Estimated by a model fitted to DFT

| crystal | symmetry | system | method | result |
|---|---|---|---|---|
| monoclinic HfO2 | P2_1/c | H interstitial defect complexed with a Cu interstitial defect | ML-HSE | pair binding energy (neutral defects, isolated defects minus complex) 3.17 eV |
| zincblende GaAs | F-43m | In-for-Ga substitution complexed with a Hf-for-Ga substitution | ML-HSE | pair binding energy (neutral defects, isolated defects minus complex) 0.01 eV |
| 4H-SiC | P6_3mc | In-for-C substitution complexed with a Ga-for-Si substitution | ML-HSE | pair binding energy (Ga_Si′ + In_C^• ⇌ (Ga_Si–In_C)^×, isolated defects minus complex) 0.98 eV |
| theta-Al2O3 | - | Si-for-Al substitution complexed with a Be-for-Al substitution | ML-estimated HSE | pair binding energy (Be_Al^× + Si_Al^• ⇌ (Be_Al–Si_Al)^•, isolated defects minus complex) 0.05 eV |
| zincblende Si0.5Ge0.5 | - | vacant Si site complexed with an As-for-Ge substitution, ordered alloy | estimated HSE | pair binding energy (As_Ge^• + Va_Si′′′ + e⁻ ⇌ (As_Ge–Va_Si)′′′, isolated defects minus complex) 1.64 eV |
| monoclinic ZrO2 | - | Se-for-O substitution complexed with an Ag-for-Zr substitution | surrogate HSE | pair binding energy (EF at midgap, isolated defects minus complex) 0.93 eV |
| wurtzite ZnO | P63mc | Cl on O's site next to interstitial F | ML-predicted HSE | pair binding energy (Cl_O^• + F_i^× ⇌ (Cl_O–F_i)^•, isolated defects minus complex) 0.23 eV |
| alpha-quartz SiO2 | P3221 | Na on Si's site next to interstitial Cu | estimated HSE | pair binding energy (Na_Si^× + Cu_i^• ⇌ (Na_Si–Cu_i)^•, isolated defects minus complex) 3.31 eV |
| h-BN | P63/mmc | Al on B's site next to S on N's site | ML-predicted HSE | pair binding energy (Al_B^× + S_N^× ⇌ (Al_B–S_N)^×, isolated defects minus complex) 1.35 eV |
| wurtzite GaN | P6_3mc | Be interstitial defect complexed with a Be interstitial defect | ML-HSE | pair binding energy (Be_i^•• + Be_i^•• ⇌ (Be_i–Be_i)^••••, isolated defects minus complex) -1.53 eV |
| rhombohedral LaAlO3 | R-3c | B on Al's site next to Sr on La's site | ML-predicted HSE | pair binding energy (B_Al^× + Sr_La′ ⇌ (B_Al–Sr_La)′, isolated defects minus complex) 0.08 eV |
| 2H-MoS2 | - | Y-for-Mo substitution complexed with a Ga-for-Mo substitution | estimated HSE | pair binding energy (Ga_Mo′′ + Y_Mo′′ ⇌ (Ga_Mo–Y_Mo)′′′′, isolated defects minus complex) -1.07 eV |
| diamond cubic Si | Fd-3m | Cl interstitial defect complexed with substitutional Zn | estimated HSE | pair binding energy (Zn_Si′′ + Cl_i^• ⇌ (Zn_Si–Cl_i)′, isolated defects minus complex) 1.51 eV |
| argutite (GeO2) | - | F interstitial defect complexed with a Br-for-O substitution | ML-HSE | pair binding energy (Br_O^• + F_i^• ⇌ (Br_O–F_i)^••, isolated defects minus complex) 0.55 eV |
| hexagonal La2O3 | P-3m1 | F-for-O substitution complexed with a Cu-for-La substitution | ML-predicted HSE | pair binding energy (Cu_La′ + F_O^• ⇌ (Cu_La–F_O)^×, isolated defects minus complex) 0.53 eV |
| ordered Hf0.5Zr0.5O2 | Pc | P-for-Zr substitution complexed with a F-for-O substitution, ordered alloy | ML-predicted HSE | pair binding energy (F_O′ + P_Zr′′′ ⇌ (F_O–P_Zr)′′′′, isolated defects minus complex) 1.28 eV |
| β-Ga2O3 | - | native O interstitial complexed with a Be-for-Ga substitution | ML-predicted HSE | pair binding energy (Be_Ga′ + O_i^• ⇌ (Be_Ga–O_i)^×, isolated defects minus complex) 1.32 eV |
| w-AlN | - | Fe interstitial defect complexed with a vacant N site | ML-predicted HSE | pair binding energy (Va_N^•• + Fe_i^•• ⇌ (Va_N–Fe_i)^••••, isolated defects minus complex) -1.21 eV |
| InGaZnO4 | P2/m | La-for-Zn substitution complexed with an Ag-for-Ga substitution, ordered alloy | surrogate HSE | pair binding energy (Ag_Ga′ + La_Zn^• ⇌ (Ag_Ga–La_Zn)^×, isolated defects minus complex) 0.55 eV |
| zircon-type HfSiO4 | - | Cl interstitial defect complexed with antisite Hf on the Si sublattice | ML-HSE | pair binding energy (Hf_Si^× + Cl_i′ ⇌ (Hf_Si–Cl_i)′, isolated defects minus complex) 0.97 eV |
| Cu2O | Pn-3m | H interstitial defect complexed with a Mo-for-Cu substitution | ML-predicted HSE | pair binding energy (EF at midgap, isolated defects minus complex) 0.52 eV |
| cubic Y2O3 | - | Sb-for-Y substitution complexed with a F-for-O substitution | ML-predicted HSE | pair binding energy (F_O^• + Sb_Y^× ⇌ (F_O–Sb_Y)^•, isolated defects minus complex) 0.42 eV |
| antiferrodistortive SrTiO3 | - | Y-for-Ti substitution complexed with a W-for-Ti substitution | ML-HSE | pair binding energy (W_Ti^•• + Y_Ti′ ⇌ (W_Ti–Y_Ti)^•, isolated defects minus complex) 0 eV |
| cubic CdTe | - | O interstitial defect complexed with a Cu interstitial defect | surrogate HSE | pair binding energy (EF at midgap, isolated defects minus complex) 0.19 eV |